| crystal | space group | system | method | remark | ε(0/+) − Ev [eV] |
|---|---|---|---|---|---|
| AgHoSe2 | R-3m | antisite Ho on the Ag sublattice | ML-hybrid DFT (HSE06) | further charges may be stable; 4f levels left out | 1.89 |